PtSeO3 (R-3, rhombohedral) (at T = 300 K) was studied in ML-r2SCAN+U, where its isotopically pure κ_ph equals 10.8 W m⁻¹ K⁻¹.
Be8BPSe2S6 (P3m1) (temperature: 300) was studied in ML-r2SCAN, where its r2SCAN-BTE orientationally averaged lattice thermal conductivity at 300 K in the isotopically pure limit equals 95 W m⁻¹ K⁻¹.
Al2GeTe (Cmc21, orthorhombic) (temperature: 300) was studied in ML-r2SCAN+rVV10, where its r2SCAN-BTE orientationally averaged lattice thermal conductivity at 300 K in the isotopically pure limit equals 17.4 W m⁻¹ K⁻¹.
Within ML-r2SCAN, CaTiSiO5 (C2/c) (at 300 K) is found to have an isotopically pure κ_ph of 3.2 W m⁻¹ K⁻¹.
Within ML-r2SCAN+rVV10, Na4Li2TaSbS8 (C2/c, monoclinic) (at T = 300 K) is found to have an isotopically pure κ_ph of 0.77 W m⁻¹ K⁻¹.
MnTi3O7 (P-1, triclinic) (at T = 300 K) was studied in ML-r2SCAN, where its isotopically pure κ_ph equals 4.4 W m⁻¹ K⁻¹.
RaZn3O4 (P2/c, monoclinic) was studied in ML-r2SCAN, where its r2SCAN-BTE orientationally averaged lattice thermal conductivity at 300 K in the isotopically pure limit equals 2.10 W m⁻¹ K⁻¹.
Within ML-r2SCAN+U, TaCrF6 (P-1, triclinic) (at T = 300 K) is found to have an isotopically pure κ_ph of 2.32 W m⁻¹ K⁻¹.
Within ML-r2SCAN, RhAsTe (P213, cubic) (at T = 300 K) is found to have an isotopically pure κ_ph of 20.8 W m⁻¹ K⁻¹.
stannite Cu2HgSnS4 (at T = 300 K) was studied in ML-r2SCAN, where its isotopically pure κ_ph equals 2.08 W m⁻¹ K⁻¹.
Within ML-r2SCAN, AgAl(AsO4)F (C2/c, monoclinic) (at T = 300 K) is found to have an isotopically pure κ_ph of 3.6 W m⁻¹ K⁻¹.
Within ML-r2SCAN+U, FeGaV2O8 (P-3, trigonal) (at T = 300 K) is found to have an isotopically pure κ_ph of 4.3 W m⁻¹ K⁻¹.
Sr3Fe3TaGe2O14 (P321, trigonal) was studied in ML-r2SCAN, where its r2SCAN-BTE orientationally averaged lattice thermal conductivity at 300 K in the isotopically pure limit equals 1.18 W m⁻¹ K⁻¹.
Within ML-r2SCAN+rVV10, gadolinium oxybromide (P4/nmm, tetragonal) (at T = 300 K) is found to have an isotopically pure κ_ph of 6.4 W m⁻¹ K⁻¹.
Within ML-r2SCAN, Zn2SnGeP4 (Pc, monoclinic) (temperature: 300) is found to have a r2SCAN-BTE orientationally averaged lattice thermal conductivity at 300 K in the isotopically pure limit of 36 W m⁻¹ K⁻¹.
CuTiPS5 (P-1, triclinic) (temperature: 300) was studied in ML-r2SCAN, where its r2SCAN-BTE orientationally averaged lattice thermal conductivity at 300 K in the isotopically pure limit equals 2.31 W m⁻¹ K⁻¹.
Within ML-r2SCAN, CuBO3 (R-3c) is found to have a r2SCAN-BTE orientationally averaged lattice thermal conductivity at 300 K in the isotopically pure limit of 23.2 W m⁻¹ K⁻¹.
Within ML-r2SCAN+rVV10, YAuSnTe3 (P21/m, monoclinic) (temperature: 300) is found to have a r2SCAN-BTE orientationally averaged lattice thermal conductivity at 300 K in the isotopically pure limit of 0.67 W m⁻¹ K⁻¹.
Mg33CdTe7Se14S13 (P1, triclinic) was studied in ML-r2SCAN, where its r2SCAN-BTE orientationally averaged lattice thermal conductivity at 300 K in the isotopically pure limit equals 5.8 W m⁻¹ K⁻¹.
Within ML-r2SCAN, Ca3ZnO4 (P4/mmm, tetragonal) (at T = 300 K) is found to have an isotopically pure κ_ph of 4.3 W m⁻¹ K⁻¹.
Be2GeO4 (Pc, monoclinic) (temperature: 300) was studied in ML-r2SCAN, where its r2SCAN-BTE orientationally averaged lattice thermal conductivity at 300 K in the isotopically pure limit equals 49 W m⁻¹ K⁻¹.
Within ML-r2SCAN, La3NdZnSi3O13 (I4mm, tetragonal) (at T = 300 K) is found to have an isotopically pure κ_ph of 1.88 W m⁻¹ K⁻¹.
CaY2Te4O2 (Cm, monoclinic) was studied in ML-r2SCAN+rVV10, where its r2SCAN-BTE orientationally averaged lattice thermal conductivity at 300 K in the isotopically pure limit equals 1.71 W m⁻¹ K⁻¹.
La3DyNbNO11 (P-1, triclinic) (at T = 300 K) was studied in ML-r2SCAN, where its isotopically pure κ_ph equals 2.18 W m⁻¹ K⁻¹.